Surrogate-model predictions

ML-r²SCAN+rVV10 gives the YRh2(111)/ZrSe3(001) interface (remark: this method failed a lab check: work of separation) a work per unit area to separate the interface into two free surfaces of 2.1 J m⁻².

ML-r²SCAN+rVV10 gives the Ni2In3(01-11)/AuI(001) interface (remark: this method failed a lab check: work of separation) a work per unit area to separate the interface into two free surfaces of 0.4 J m⁻².

ML-r²SCAN+rVV10 gives the V(100)/Hf(10-10) interface a work per unit area to separate the interface into two free surfaces of 4 J m⁻².

ML-r²SCAN+rVV10 predicts that the TiAl3(101)/Li(110) interface has a work per unit area to separate the interface into two free surfaces of 2 J m⁻².

ML-r²SCAN+rVV10 predicts that the KZnF3(100)/Ba2PbO4(001) interface has a work per unit area to separate the interface into two free surfaces of 0.9 J m⁻².

ML-r²SCAN+rVV10 gives the NiB(110)/TiRu(100) interface a work per unit area to separate the interface into two free surfaces of 5.4 J m⁻².

ML-r²SCAN+rVV10 gives the Mg(0001)/TaN-terminated ε-Fe2N-structured Ta2N(11−21) interface (remark: this method has passed no lab check, and failed one on pairs that react) a reversible work per unit area to separate the interface into two free surfaces of 2.5 J m⁻².

ML-r²SCAN+rVV10 gives the Y2BiO2(103)/Li2Te(111) interface (remark: this method failed a lab check: work of separation) a work per unit area to separate the interface into two free surfaces of 0.7 J m⁻².

ML-r²SCAN+rVV10 gives the CdTe(110)/GeSe(001) interface a work per unit area to separate the interface into two free surfaces of 0.2 J m⁻².

ML-r²SCAN+rVV10 gives Fm-3m Pd(100) on P63/mcm Zr5Si3(10-10) a work per unit area to separate the interface into two free surfaces of 5.2 J m⁻².

ML-r²SCAN+rVV10 gives Fm-3m Pd(110) on Pa-3 CuS2(110) a work per unit area to separate the interface into two free surfaces of 2.8 J m⁻².

ML-r²SCAN+rVV10 gives the Na(110)/lithium niobate-structured LiTaO3(11−20) interface (remark: this method failed a lab check: a work of adhesion's change between two substrates) a reversible work per unit area to separate the interface into two free surfaces of 1 J m⁻².